Values estimated by a neural network for real and hypothetical materials:

When two-layer ThSe₂Cl₂ is calculated with ML-r2SCAN+rVV10 (remark: this method failed a lab check), the reversible work of separation per unit interface area is 0.23 J/m².
We ran ML-r²SCAN on ordered Cd₀.₂₅Zn₀.₇₅O (P3m1) (300 K) and found that its isotopically pure lattice thermal conductivity is 14 W/m-K.
When SrAlF₅ (C2/c) is calculated with ML-r²SCAN (remark: without LO-TO splitting), the highest optical phonon frequency at Γ is 677 1/cm.
When a Nb (110) contact to 1L GaSe is calculated with ML-r2SCAN+rVV10 with HSE06 band edges (remark: this method failed a lab check), the n-type SBH is 1.5 eV.
We ran ML-r2SCAN+rVV10 on Hf-Zr-Al-O glass (cation ratio Hf:Zr:Al = 52:25:23) (remark: a learned potential made the glass) and found that its Young's modulus of elasticity is 149 GPa.
We ran ML-r²SCAN on a single aluminum impurity atom in Dy (P6/mmm) and found that its solution energy relative to the elemental solute is -0.7 eV.
We ran ML-r2SCAN+rVV10 on B-Zn-Sn-Hf-O glass (cation ratio B:Zn:Sn:Hf = 52:26:14:8) (remark: a learned potential made the glass) and found that its Young's modulus of elasticity is 82 GPa.
When the H_O defect in BiRhO₃ (Pnma) is calculated with ML-HSE (remark: further charges may be stable), the transition level ε(0/+) measured from the VBM is 1.2 eV.
When amorphous Ge69Al18Sr13 oxide is calculated with ML-HSE (remark: a learned potential made the glass), the predicted electronic gap counting tail states is 4.7 eV.
When the C_Sb defect in ordered Ga₀.₂₅Al₀.₇₅Sb (I4̄2m) is calculated with ML-HSE (remark: further charges may be stable), the transition level ε(0/+) measured from the VBM is 0.0 eV.
We ran ML-r2SCAN+rVV10 on Bi₂O₃ (010) (bismite type) with a Pd (001) overlayer (remark: this method failed a lab check) and found that its interfacial cleavage energy is 1.1 J/m².
When amorphous Ni58Si27Al15 oxynitride with 50% N is calculated with ML-r2SCAN with HSE06's shift (remark: a learned potential made the glass; this method failed a lab check), the predicted optical band gap (Tauc) is 3.4 eV.
When Mg-Al-Si-O glass (cation ratio Mg:Al:Si = 67:21:12) is calculated with ML-r²SCAN (remark: a learned potential made the glass), the predicted electronic gap counting tail states is 3.7 eV.
We ran ML-r2SCAN+rVV10 on Sc₂WV₅ (P312) and found that its heat of formation is 0.1 eV per atom.
When a (112̄0)-oriented Ir₆Pd₅Bi surface (P6̄2m) is calculated with ML-r²SCAN, the surface energy is 1.5 J/m².
We ran ML-r²SCAN on a (110)-oriented SnMgO₂ surface (Pnnm) and found that its IP is 5.1 eV.